Values estimated by a neural network for materials that may not exist (not calculations).

crystal	symmetry	theory	remark	predicted E_g [eV]
Ge5As2Te8	#12	ML-r2SCAN+rVV10	-	0.00
Pt2Pd2GaZn2La10	#13	ML-r2SCAN	-	0.00
Ag2Au7 intermetallic	#162	ML-r2SCAN	-	0.00
V2Co3Cu3O14	P42/mnm	ML-r2SCAN+U	-	0.35
sodium thallium titanium oxide (NaTlTiO3)	#15	ML-r2SCAN	-	2.96
calcium gallium oxide (CaGa2O4)	#44	ML-r2SCAN	-	3.58
gallium cobalt germanide (Ga15CoGe16)	#8	ML-PBEsol	-	0.00
NbAgO2F2	#14	ML-r2SCAN	-	2.49
TaHf5Sr6O17Sb	#47	ML-r2SCAN	-	0.45
Sm3ON	#40	ML-r2SCAN	4f levels left out	0.00
MnMoAsRhS5	#33	ML-r2SCAN+rVV10	-	0.10
ScYIr2Ga2	P-3m1	ML-r2SCAN	-	0.00
hafnium selenide (Hf2Se3)	#19	ML-r2SCAN+rVV10	-	0.00
barium niobium copper selenide (Ba3Nb4Cu9Se14)	#63	ML-r2SCAN	-	0.00
CoSe15C16	Cm	ML-r2SCAN	-	0.16
NiCuCo6Sb6S10	#146	ML-r2SCAN	-	0.00